Estimated by a model fitted to DFT

Within ML-estimated r2SCAN+rVV10, Fm-3m BaF2(111) on R-3m RbSmSe2(0001) is found to have a W_sep of 0.24 J m⁻².
Within ML-estimated r2SCAN+rVV10, a film of Mg3Sb2 (01-11) on Ca4As2O (101) is found to have a W_sep of 1.07 J m⁻².
Pmn21 TaIrTe4(001) on P42/mnm TaO2(100) was studied in ML-estimated r2SCAN+rVV10, where its W_sep equals 0.28 J m⁻².
Within ML-estimated r2SCAN+rVV10, a film of SiGe (110) on BaCu2O2 (001) is found to have a W_sep of 1.21 J m⁻².
Within ML-estimated r2SCAN+rVV10, a film of WC (11-20) on TbMg (110) is found to have a W_sep of 3.18 J m⁻².
Within ML-estimated r2SCAN+rVV10, a film of CdTe (110) on PdS (101) is found to have a W_sep of 1.07 J m⁻².
Within ML-estimated r2SCAN+rVV10, a film of TiAl (001) on TaMoN (001) is found to have a W_sep of 3.52 J m⁻².
Within ML-estimated r2SCAN+rVV10, a film of HfS2 (0001) on PrN (100) is found to have a W_sep of 0.66 J m⁻².